SrZr0.5Sn0.5O3/LaAl0.5Sc0.5O3 on Ba0.5Sr0.5TiO3(001)
functional: an ML model of a dielectric-dependent hybrid + spin-orbit coupling
remark: this method failed a lab check
electron barrier from the first layer into the second: 0.08 eV

cubic KMnF3(111) covered by tetragonal NbAs(001)
functional: ML-r2SCAN+rVV10
remark: this method failed a lab check
work of separation: 1.84 J/m²

yttrium indium oxide Y2InO2 (No. 139)
functional: ML-r2SCAN
remark: without LO-TO splitting
top optical phonon: 515 cm⁻¹

barium chromium oxide Ba3CrO6 (No. 36)
functional: ML-r2SCAN
remark: without LO-TO splitting
top optical phonon: 896 cm⁻¹

PbSnO3/SrHf0.75Sn0.25O3 on SrHf0.75Sn0.25O3(001)
functional: an ML model of a dielectric-dependent hybrid + spin-orbit coupling
remark: this method failed a lab check
electron barrier from the first layer into the second: 2.59 eV

LuInO3 (P63/m)
functional: ML-r2SCAN
mean lattice thermal conductivity with one isotope of each element at 300 K by the Boltzmann equation in r2SCAN: 7.9 W/(m K)

intermetallic La2Ni3In (No. 194)
functional: ML-r2SCAN
estimated band gap: 0.00 eV

(001) Li2BiAsS4 surface (No. 4)
functional: ML-r2SCAN
ionization potential: 5.64 eV

Mn2GeSe4 olivine
functional: ML-GW (G0W0 from r2SCAN)
estimated band gap: 1.41 eV

cubic Al(110)/tetragonal AgGaSe2(110) stack
functional: ML-r2SCAN+rVV10 with HSE06 band edges
remark: this method failed a lab check
electron barrier: 0.23 eV

MgCO3(10−14) covered by Au(111)
functional: ML-r2SCAN+rVV10 with HSE06 band edges
electron barrier: 3.50 eV

yttrium manganese aluminum sulfide Y3MnAlS7 (No. 173)
functional: ML-r2SCAN
shear modulus: 37.2 GPa

non-crystalline Al0.5Ta0.29Si0.21O1.9
functional: an ML model of a learned potential
density: 4.25 g/cm³

NbRh2Te3 (2L)
functional: ML-r2SCAN+rVV10
remark: this method failed a lab check
work of separation: 0.394 J/m²

CuZnAlS3 (Cm)
functional: ML-r2SCAN+rVV10
mean lattice thermal conductivity with one isotope of each element at 300 K by the Boltzmann equation in r2SCAN: 10.9 W/(m K)

Ta2ZnFe2Co7 (I4/m), (310) surface
functional: ML-r2SCAN
surface energy: 2.68 J/m²

Tl3Hf/Al2O3 gate stack
functional: ML-r2SCAN
remark: a learned potential made the glass; this method failed a lab check
effective work function: 3.78 eV

NaTaO3/K0.5Na0.5TaO3 interface, coherently strained to (001)-oriented Ba0.5Ca0.5TiO3
functional: an ML model of a dielectric-dependent hybrid + spin-orbit coupling
remark: this method failed a lab check
hole barrier from the first layer into the second: -0.07 eV

vanadium nickel silicide V3NiSi3 (No. 51)
functional: ML-r2SCAN
estimated band gap: 0.00 eV

C10H10Br2N2O2 (No. 164)
functional: ML-r2SCAN+rVV10
mean electron mass: 4.0 electron masses

CaLaRh (P3m1), (01-12) surface
functional: ML-r2SCAN
work function: 2.61 eV

Rb2SiP4O13 (No. 1)
functional: ML-r2SCAN
estimated band gap: 6.14 eV

cesium iron oxide CsFeO4 (No. 62)
functional: ML-r2SCAN+U and HSE06
electronic permittivity: 2.94

TlNi2GeO3(AsO4) (No. 147)
functional: ML-r2SCAN+U
shear modulus: 30.4 GPa

non-crystalline hafnium silicon lutetium oxynitride (Si/(Hf+Si+Lu) = 0.22, Lu/(Hf+Si+Lu) = 0.08, N/(N+O) = 0.11)
functional: ML-r2SCAN+rVV10
remark: a learned potential made the glass
density: 8.06 g/cm³

weberite Ca2Sb2O7, substitutional F impurity at the O site, growth conditions most conducive to defect formation
functional: ML-r2SCAN with HSE06 band edges
remark: further charges may be stable
formation energy with Fermi level in mid gap: -0.40 eV

La2Si2O7 (No. 2), substitutional Zr impurity at the La site, growth conditions most conducive to defect formation
functional: ML-r2SCAN with HSE06 band edges
remark: further charges may be stable
formation energy with Fermi level in mid gap: 0.64 eV

Pmmn CuTe(001) on Pnma BaI2(100)
functional: ML-r2SCAN+rVV10 with HSE06 band edges
remark: this method failed a lab check
electron barrier: 1.85 eV

non-crystalline In0.47Pb0.28Zr0.25O1.48
functional: ML-r2SCAN+rVV10
remark: a learned potential made the glass
formation energy: -2.29 eV/atom

MoSi (Cmcm)
functional: ML-r2SCAN
resistivity at 300 K: 27.7 μΩ cm

titanium zinc palladium nitride Ti2Zn3Pd3N (No. 64)
functional: ML-r2SCAN
bulk modulus: 160 GPa

non-crystalline Se0.89Si0.07As0.04
functional: ML-r2SCAN+D3
remark: a learned potential made the glass
formation energy: -0.02 eV/atom